crystal & method & remark & formation energy [eV per atom] \\
\hline
melt-quenched amorphous B56C44 (2.718 g/cc) & ML-r2SCAN+rVV10 & a learned potential made the glass & 0.37 \\
melt-quenched amorphous TeO2-TiO2 (29 mol% TiO2, balance TeO2) & ML-r2SCAN+rVV10 & a learned potential made the glass & -1.71 \\
melt-quenched amorphous Ta0.51Si0.49O1.04N0.81 & ML-r2SCAN+rVV10 & a learned potential made the glass & -2.08 \\
melt-quenched amorphous Al2O3-ZrO2-SiO2 (molar ratio 40.8:33.8:25.4) & ML-r2SCAN+rVV10 & a learned potential made the glass & -3.27 \\
melt-quenched amorphous Ti78H11N11 (2.412 g/cc) & ML-r2SCAN+rVV10 & a learned potential made the glass & -0.33 \\
melt-quenched amorphous Co45P43W7Si5 & ML-DFT (r2SCAN) & a learned potential made the glass & -0.26 \\
a-Co70Nb16B14 & ML-DFT (r2SCAN) & a learned potential made the glass & 0.02 \\
melt-quenched amorphous Si56S30Sb14 & ML-r2SCAN+rVV10 & a learned potential made the glass & -0.13 \\